ML-r2SCAN+rVV10 predicts that La3Sc2Zn2PtSe2 (F-43m) has a predicted Eg of 0.00 eV.

ML-r2SCAN+rVV10 predicts that a-Ga–Ge–Se (2 at.% Ga, 20 at.% Ge and 78 at.% Se) (remark: a learned potential made the glass) has a mass per unit volume of 4.18 g/cc.